At the ML-r2SCAN level, Zr on InGaP2(001) shows an areal energy density of the interface of -2.30 J/m2. At the ML-r2SCAN level, the interface between Ta3Sb and GaAs(110) shows an areal energy density of the interface of 0.93 J/m2. At the ML-r2SCAN level, the interface between MoNi3 and Si(110), with Ag segregated at the interface shows an areal energy density of the interface of 0.03 J/m2. At the ML-r2SCAN level, the interface between PdIn and O-terminated diamond(111) shows an areal energy density of the interface of -2.06 J/m2. According to ML-r2SCAN, the interface between Ti5Si3 and F-terminated diamond(001) has an areal energy density of the interface of -1.90 J/m2. According to ML-r2SCAN, the interface between InBi and CdSe(0001) has an areal energy density of the interface of 0.09 J/m2. At the ML-r2SCAN level, the interface between PtSn and ZnO(000-1) shows an areal energy density of the interface of 1.33 J/m2. At the ML-r2SCAN level, LaPb3 on AlGaN2(000-1) shows an areal energy density of the interface of 1.10 J/m2. At the ML-r2SCAN level, the interface between YSn3 and α-Ga2O3(0001) shows an areal energy density of the interface of -1.86 J/m2. At the ML-r2SCAN level, the interface between CrP2 and Si(001), with P segregated at the interface shows an areal energy density of the interface of 1.09 J/m2. At the ML-r2SCAN level, the interface between ZrB12 and InGaP2(001) shows an areal energy density of the interface of 1.25 J/m2. At the ML-r2SCAN level, MoSi2 on H-terminated diamond(111) shows an areal energy density of the interface of 1.31 J/m2. According to ML-r2SCAN, the interface between LuSi and CdTe(110) has an areal energy density of the interface of 0.09 J/m2. At the ML-r2SCAN level, V3Pt on GaAs(110) shows an areal energy density of the interface of 1.05 J/m2. According to ML-r2SCAN, HfGa2 on AlGaSb2(110) has an areal energy density of the interface of 1.01 J/m2. At the ML-r2SCAN level, the interface between ZrRu2 and diamond(111) shows an areal energy density of the interface of 3.03 J/m2. According to ML-r2SCAN, ReB2 on Ge(001) has an areal energy density of the interface of 2.70 J/m2. At the ML-r2SCAN level, the interface between YPt2 and AlAs(110) shows an areal energy density of the interface of 0.46 J/m2. According to ML-r2SCAN, TiFe2Ga on 3C-SiC(110) has an areal energy density of the interface of 2.05 J/m2. At the ML-r2SCAN level, the interface between TaRu and GaN(10-10) shows an areal energy density of the interface of 0.94 J/m2. At the ML-r2SCAN level, the interface between TiGe2 and AlGaSb2(001) shows an areal energy density of the interface of 1.07 J/m2. At the ML-r2SCAN level, the interface between PdGa5 and ZnO(10-10) shows an areal energy density of the interface of 0.48 J/m2. According to ML-r2SCAN, the interface between W and CdS(0001) has an areal energy density of the interface of 1.35 J/m2. At the ML-r2SCAN level, LaZn5 on InAlP2(001) shows an areal energy density of the interface of -0.15 J/m2.